ML estimates for possibly hypothetical materials.

Calculations on CdIn3AsS4 (C2221) with ML-HSE06 with spin-orbit coupling where it matters, over all directions yield a conduction-band effective mass of 0.175 m_0.

Calculations on the interface of SrTiO3 with NaSb0.5Ta0.5O3, (001) orientation, at the in-plane lattice constant of NdGaO3 with an ML model of a dielectric-dependent hybrid + spin-orbit coupling (remark: this method failed a lab check) yield a conduction band lineup (NaTa0.5Sb0.5O3 measured from SrTiO3) of 0.97 eV.

Calculations on CoFe3O6 (F-43m) with ML-r2SCAN meta-GGA yield a compression modulus of 186 GPa.

With ML-r2SCAN meta-GGA, we obtain for a dilute Ti solute in Ca (Im-3m) a heat of solution with respect to the pure elemental solute of 1.17 eV.

With ML-r²SCAN+rVV10, we obtain for Nb3Pt(111) on a ZrW2(110) substrate (remark: this method failed a lab check) a work of interfacial separation of 5.65 J m-2.

With ML-r2SCAN meta-GGA, we obtain for the C_B + B_C antisite pair in lithium borocarbide (LiBC) (Cmce) (charge: 0) an E_f (close antisite pair) of 0.96 eV.

Calculations on Ba2GaSbS5 (Pnma) with ML-r²SCAN+rVV10 yield an estimated energy gap of 2.56 eV.

Calculations on amorphous (Al2O3)0.308(CaO)0.496(B2O3)0.195 with ML-r²SCAN with HSE06's shift (remark: a learned potential made the glass; this method failed a lab check) yield an estimated Tauc-plot optical bandgap of 6.00 eV.